These calculated values have been blurred a little, so none is exact

m-HfO2, F on O's site next to La on Hf's site
functional: approximate HSE06
binding energy of the complex formed via F_O(+1) + La_Hf(-1) → F_O–La_Hf(0): 1.13 eV

α-Al2O3, N on O's site next to Y on Al's site
functional: approximate HSE06
remark: N_O–Y_Al(+4) may not be converged; the host may rearrange around N_O–Y_Al(+4)
pair binding energy at total charge +4: 0.65 eV

3C-SiC, one P atom in place of a host Si atom and one P atom in place of a host Si atom on neighbouring sites
functional: approximate HSE06
equilibrium binding energy at mid-gap: -0.6 eV

monoclinic ZrO2, N on O's site next to Y on Zr's site
functional: approximate HSE06
binding energy in the neutral charge state: 1.83 eV

wurtzite GaN, nearest-neighbor pair of a P_N substitution and As at a N site
functional: approximate HSE06
pair binding energy at total charge +2: 1.44 eV

monoclinic Ga2O3, Li-on-Ga substitution as a nearest neighbour of Si on the Ga sublattice
functional: approximate HSE06
binding energy at E_F = the host's own trapped hole's level: 0.01 eV

alpha-quartz SiO2 (P3221), Mg_Si substitutional defect paired with a single Ga atom replacing Si at nearest-neighbour distance
functional: approximate HSE06
pair binding energy for a Fermi level at mid-gap: -0.98 eV

InGaZnO4 (P2/m), Hf_In-V_O complex, an ordered alloy
functional: approximate HSE06
binding energy (positive if they attract) (between neutral defects): -0.02 eV